{"formula": "AgGeMoAsS3", "sg": "Pm", "xc": "ML-r2SCAN+rVV10 shifted to the HSE06 gap", "long-wavelength refractive index": 3.33}
{"formula": "PdS2 (palladium disulfide)", "sg": "Pnnm", "xc": "ML-DFT (r2SCAN)", "modulus of elasticity in tension [GPa]": 68}